formula	theory	valence offset (film less substrate) [eV]
rhombohedral InBO<sub>3</sub>(10-14) with a rhombohedral CaCO<sub>3</sub>(10-14) overlayer	ML-r²SCAN+rVV10 with HSE06 band edges	0.20
tetragonal HgCdTe<sub>2</sub>(001) [zincblende (100)] with a tetragonal InGaAs<sub>2</sub>(001) [zincblende (100)] overlayer	ML-r²SCAN+rVV10 with HSE06 band edges	0.48
hexagonal MoTe<sub>2</sub>(0001) with a cubic K<sub>3</sub>AuO(110) overlayer, coincidence cell 2	ML-r²SCAN+rVV10 with HSE06 band edges	0.48
Fm-3m RbF(100) on Fm-3m RbCl(100)	ML-r²SCAN+rVV10 with HSE06 band edges	-0.83
orthorhombic GeS(100) with a cubic SrN<sub>2</sub>O<sub>6</sub>(100) overlayer, coincidence cell 2	ML-r²SCAN+rVV10 with HSE06 band edges	-4.45
cubic GaN(100) with a rhombohedral IrF<sub>3</sub>(10-14) overlayer	ML-r²SCAN+rVV10 with HSE06 band edges	0.84
tetragonal CuGaS<sub>2</sub>(101) with an orthorhombic ZnGeN<sub>2</sub>(100) overlayer	ML-r²SCAN+rVV10 with HSE06 band edges	-0.94
hexagonal CuScO<sub>2</sub>(10-10) with a cubic BaF<sub>2</sub>(110) overlayer	ML-r²SCAN+rVV10 with HSE06 band edges	-4.40